Estimates from a network trained on simulations for real and hypothetical materials (not first-principles results).

When VInCoF10 (Pc) (at 300 K) is calculated with ML-r²SCAN+U, the median free path (heat carriers) is 11.0 nm.

We ran ML-r2SCAN on BaSnO2 (P2_1/c) (at 300 K) and found that its median free path (heat carriers) is 7.9 nm.

When ZnTa2S6 (Pmmm) (at 300 K) is calculated with ML-r2SCAN, the median free path (heat carriers) is 84 nm.

When Zr2Pt2InSb (I-42d) (at 300 K) is calculated with ML-r2SCAN, the median free path (heat carriers) is 76 nm.

We ran ML-r2SCAN on NiZrO3 (R-3) (at 300 K) and found that its median free path (heat carriers) is 56 nm.

When Sr2SbF (P4/nmm) (at 300 K) is calculated with ML-r²SCAN+rVV10, the median free path (heat carriers) is 15.4 nm.

We ran ML-r²SCAN+U+rVV10 on MnFe4Au3I16 (I-4) (at 300 K) and found that its median free path (heat carriers) is 10.9 nm.

When LaCdS2Cl (P-62m) (at 300 K) is calculated with ML-r2SCAN, the median free path (heat carriers) is 10.1 nm.

When CuMnAlSe3 (Cm) (at 300 K) is calculated with ML-r²SCAN+rVV10, the median free path (heat carriers) is 115 nm.

When K6LaSb2Pb2O11 (P2) (at 300 K) is calculated with ML-r2SCAN, the median free path (heat carriers) is 12.8 nm.

When ZnNi7F16 (Pmma) (at 300 K) is calculated with ML-r2SCAN, the median free path (heat carriers) is 27.1 nm.

We ran ML-r2SCAN on MgZn3O4 (P-43m) (at 300 K) and found that its median free path (heat carriers) is 127 nm.

When vanadium(III) oxychloride (VOCl) (Pmmn) (at 300 K) is calculated with ML-r²SCAN+U+rVV10, the median free path (heat carriers) is 39 nm.

We ran ML-r2SCAN on Sr2Mn2OSe2F2 (I4/mmm) (at 300 K) and found that its median free path (heat carriers) is 4.0 nm.

We ran ML-r2SCAN on wurtzite boron antimonide (at 300 K) and found that its median free path (heat carriers) is 529 nm.

We ran ML-r2SCAN on Rb3ReH8 (I-42m) (at 300 K) and found that its median free path (heat carriers) is 15.4 nm.

We ran ML-r²SCAN+rVV10 on Cs3Y2Br9 (R-3c) (at 300 K) and found that its median free path (heat carriers) is 4.3 nm.

We ran ML-r2SCAN on Tl2GaRhW2Se2O16 (C2/m) (at 300 K) and found that its median free path (heat carriers) is 2.63 nm.

We ran ML-r2SCAN on barium pyrovanadate (Ba2V2O7) (P-1) (at 300 K) and found that its median free path (heat carriers) is 12.3 nm.

We ran ML-r2SCAN on magnesium zirconate (MgZrO3) (R-3) (at 300 K) and found that its median free path (heat carriers) is 53 nm.

When Hg3AsSe3 (Cm) (at 300 K) is calculated with ML-r²SCAN+rVV10, the median free path (heat carriers) is 5.8 nm.

When SnGe2F8 (C2/m) (at 300 K) is calculated with ML-r2SCAN, the median free path (heat carriers) is 4.6 nm.

When BaSrCO3F2 (P-43m) (at 300 K) is calculated with ML-r2SCAN, the median free path (heat carriers) is 5.9 nm.

When HgAl2S4 (I-4) (at 300 K) is calculated with ML-r2SCAN, the median free path (heat carriers) is 74 nm.